formula & space group & case & theory & remark & result \\
\hline
titanium sulfide Ti$_{39}$S$_{40}$ & Cm & - & ML-r²SCAN & - & formation energy from the elements -1.61 eV per atom \\
Ga$_{5}$Sb$_{3}$Se$_{3}$ & Cm & (010) slab & ML-r2SCAN+rVV10 & - & ionization potential 5.25 eV \\
interface of β-(Al$_{0.25}$Ga$_{0.75}$)$_{2}$O$_{3}$ with β-Al$_{0.25}$In$_{0.25}$Ga$_{1.5}$O$_{3}$, (001) orientation, at the in-plane lattice constant of β-Al$_{1.25}$In$_{0.25}$Ga$_{0.5}$O$_{3}$ & - & - & an ML model of a dielectric-dependent hybrid + SOC & this method failed a lab check & valence-band offset (β-Al$_{0.5}$Ga$_{1.5}$O$_{3}$ minus β-Al$_{0.25}$In$_{0.25}$Ga$_{1.5}$O$_{3}$) -0.02 eV \\
B$_{6}$CHf$_{7}$N$_{2}$ & I4/mmm & - & ML-r2SCAN, quasi-harmonic to first order & - & r2SCAN-calculated average linear thermal expansivity at T = 300 K 5.8 10⁻⁶/K \\
Tl2GaGeAsO8 & P-1 & - & ML-r²SCAN & - & low-frequency dielectric constant 13.9 \\
SSe$_{4}$Sn$_{4}$ & I4/m & - & ML-r²SCAN & - & average linear thermal expansivity at T = 300 K 19.2 10⁻⁶/K \\
Co$_{2}$Fe$_{4}$O$_{12}$PtSb$_{2}$ & P2$_{1}$ & - & ML-HSE06 & - & ion-clamped dielectric constant 5.08 \\
Ca3MgO4 & Pmmn & - & ML-r²SCAN & - & bulk modulus B$_{0}$ 105 GPa \\
interface of MgS with InGaP (In fraction 0.5625), (001) orientation, at the in-plane lattice constant of GaAs & - & - & ML-HSE06 + SOC & this method failed a lab check & valence-band offset (MgS minus In$_{0.5625}$Ga$_{0.4375}$P) -2.09 eV \\
Bi$_{3}$Ta electrode on a-Al$_{2}$O$_{3}$, with 4.5 interfacial O atoms per nm² & - & - & ML-r²SCAN & a learned potential made the glass; this method failed a lab check & metal gate effective work function 4.73 eV \\
AsBa$_{2}$Br & I4$_{1}$/amd & - & ML-HSEsol & - & formation energy from the elements -1.81 eV per atom \\
PbSm2ZrO7 & P-1, triclinic & - & ML-PBE0 & - & ion-clamped dielectric constant 4.39 \\